# Estimates from a network trained on simulations for possibly hypothetical materials (not calculations)

Compound  Method  Result
RbF (100) [Fm-3m]/ZnGa2O4 (110) [Fd-3m]  ML-r²SCAN+rVV10 with HSE06 band edges  valence band step from ZnGa2O4 to RbF -0.80 eV
AlGaAs2 (100) [P-4m2] [zincblende (110)]/GeS (001) [Pnma]  ML-r²SCAN+rVV10 with HSE06 band edges  valence band step from GeS to AlGaAs2 0.08 eV
BaNb2O6 (010) [C222_1]/MgF2 (101) [P4_2/mnm], fit 2  ML-r²SCAN+rVV10 with HSE06 band edges  valence band step from MgF2 to BaNb2O6 2.22 eV
MgGeP2 (001) [I-42d]/CuGaS2 (110) [I-42d]  ML-r²SCAN+rVV10 with HSE06 band edges  valence band step from CuGaS2 to MgGeP2 0.09 eV
MgGeN2 (010) [Pna2_1]/ScAlN2 (010) [Pmc2_1] [wurtzite (10-10)], fit 2  ML-r²SCAN+rVV10 with HSE06 band edges  valence band step from ScAlN2 to MgGeN2 -0.05 eV
ZnSb2O6 (100) [P4_2/mnm]/GaTe (20-1) [C2/m]  ML-r²SCAN+rVV10 with HSE06 band edges  valence band step from GaTe to ZnSb2O6 -3.16 eV
NbO2 (101) [I4_1/a]/CdSnAs2 (100) [I-42d]  ML-r²SCAN+rVV10 with HSE06 band edges  valence band step from CdSnAs2 to NbO2 -0.58 eV
CaF2 (110) [Fm-3m]/Cu3TaSe4 (100) [P-43m]  ML-r²SCAN+rVV10 with HSE06 band edges  valence band step from Cu3TaSe4 to CaF2 -3.95 eV
KMgF3 (100) [Pm-3m]/HfZrO4 (001) [P-1] [baddeleyite (001)]  ML-r²SCAN+rVV10 with HSE06 band edges  valence band step from HfZrO4 to KMgF3 -2.40 eV
ZnAl2Se4 (100) [I-4]/Mg2Sn (110) [Fm-3m]  ML-r²SCAN+rVV10 with HSE06 band edges  valence band step from Mg2Sn to ZnAl2Se4 -2.15 eV
PtGeSe (010) [Pca2_1]/InGaAs2 (001) [P-4m2] [zincblende (100)]  ML-r²SCAN+rVV10 with HSE06 band edges  valence band step from InGaAs2 to PtGeSe -0.41 eV
ZrO2 (110) [P2_1/c]/AgSbF6 (100) [Ia-3]  ML-r²SCAN+rVV10 with HSE06 band edges  valence band step from AgSbF6 to ZrO2 1.02 eV